Surrogate-model predictions for possibly hypothetical materials (not first-principles results).

ML-r²SCAN gives a neutral Pd-site vacancy in tetragonal PdIrRhFe [P4mm] (palladium-rich environment) an E_form of 1.63 eV.

ML-r2SCAN+rVV10 predicts that the (0001) surface of In4Se3S3 [P3m1] (from the bulk band edges) has a VBM depth below vacuum of 6.43 eV.

ML-r²SCAN gives trigonal Zn2Ge3O8 [P-3] a shear modulus of elasticity of 65 GPa.

ML-r2SCAN, from the Fermi surface gives rhombohedral TiYN2 [R-3m] an average plasma frequency ωp of 5.28 eV.